Estimated by a model fitted to DFT

a P63/mmc Ti2AlN(0001)/Fm-3m LaN(100) junction was studied in ML-r²SCAN+rVV10 (remark: this method failed a lab check: work of separation), where its work of interfacial separation equals 2.63 J m⁻².